ML estimates for materials that may not exist (not first-principles results)

[ML-r²SCAN+rVV10] bilayer Pd(OH)2 (remark: this method failed a lab check): ideal work of separation = 0.729 J m⁻²
[ML-r²SCAN+rVV10] double-layer ZrTe5 (remark: this method failed a lab check): ideal work of separation = 0.270 J m⁻²
[ML-r²SCAN+rVV10] double-layer Nb3RhS8 (remark: this method failed a lab check): ideal work of separation = 0.356 J m⁻²
[ML-r²SCAN+rVV10] double-layer AcAgP2Se6 (remark: this method failed a lab check): ideal work of separation = 0.264 J m⁻²